Estimates from a network trained on simulations for possibly hypothetical materials.

With ML-r²SCAN+rVV10 with HSE06 band edges, we obtain for a rhombohedral Sb(0001)/rhombohedral GeSb<sub>2</sub>Te<sub>4</sub>(0001) stack, lattice match 2 (remark: this method failed a lab check) an electron barrier of -0.12 eV.
With ML-r²SCAN+rVV10 with HSE06 band edges, we obtain for antisite Na on the Np sublattice in sodium lanthanum neptunium selenide (Na<sub>3</sub>LaNp<sub>2</sub>Se<sub>6</sub>) in C2/m, #12 (remark: further charges may be stable) a transition level above valence band (+1/0) of 0.15 eV.
With ML-r²SCAN+rVV10, we obtain for Sr<sub>3</sub>LaCu<sub>2</sub>Rh<sub>2</sub> intermetallic in R3m, #160 an estimated band gap of 0.00 eV.
Calculations on PbLu15W7TcO48 in P1 with ML-HSE06 yield an estimated band gap of 2.12 eV.
With ML-r²SCAN, we obtain for the (010) surface of Y4ZrBe2IrO12 in Ccc2 a surface energy of 1.35 J/m2.
With ML-r²SCAN with HSE06 band edges, we obtain for HfW<sub>2</sub> on a 6H-SiC(0001) substrate (remark: this method failed a lab check) an electron barrier of 0.86 eV.
Calculations on calcium lutetium oxide (CaLu<sub>2</sub>O<sub>4</sub>) in Cmcm, #63 with ML-r²SCAN yield a shear modulus of 71 GPa.
Calculations on amorphous (SrO)<sub>0.876</sub>(La<sub>2</sub>O<sub>3</sub>)<sub>0.124</sub> with ML-r²SCAN (remark: a learned potential made the glass) yield a static dielectric constant of 15.8.